RbSeCN [Pnma, orthorhombic], Va$_{\mathrm{C}}$ by ML-r2SCAN+rVV10 with HSE06 band edges (remark: further charges may be stable) → E$_c$ − ε(0/-) 1.75 eV
Sc$_4$GeSiN$_2$ [P$\bar{6}$m2, hexagonal] by ML-r²SCAN → wavelength at the reflectance minimum 557 nm
Sr$_2$Mg$_5$Zn$_{12}$ [R$\bar{3}$m, rhombohedral] by ML-r²SCAN → reflectivity at the dip wavelength 70.4 %
Sr$_{10}$Zn$_{10}$Co$_3$Cu$_2$O$_{35}$ [R3m, rhombohedral] by ML-r2SCAN+U → spin polarization at the Fermi level 7 %